Surrogate-model predictions for materials that may not exist (not simulated directly).

When ScB₁₂/AlGaSb₂(110) is calculated with ML-r2SCAN with HSE06 band edges (remark: this method failed a lab check), the n-type Schottky barrier height is 0.33 eV. We ran ML-r2SCAN+rVV10 on tetragonal ordered Ba₄Sb₀.₅As₂.₅ (No. 82) and found that its rigidity modulus is 16.7 GPa. We ran ML-r2SCAN on orthorhombic Cs₉Tl₃Cu₄O₈ (No. 33) and found that its rigidity modulus is 7.6 GPa. We ran ML-r2SCAN+rVV10 on tetragonal Pd₂AuBi (No. 123) and found that its rigidity modulus is 23.2 GPa.